Machine-learning estimates, not calculations

estimated r²SCAN+rVV10 run on FeB-type ZrGe(110) on top of double perovskite Ca3WO6(010) (remark: this method failed a lab check: work of separation) finished: interface separation energy = 2.1 J m-2
estimated r²SCAN+rVV10 run on cubic VN(100) on top of orthorhombic RuP2(101) (remark: this method failed a lab check: work of separation) finished: interface separation energy = 1.64 J m-2
estimated r²SCAN+rVV10 run on tetragonal TaRu(101) on top of tetragonal Ba2SnO4(001) (remark: this method failed a lab check: work of separation) finished: interface separation energy = 1.83 J m-2
estimated r²SCAN+rVV10 run on tetragonal TiH2(112) on top of cubic ScPd3(110) finished: interface separation energy = 2.76 J m-2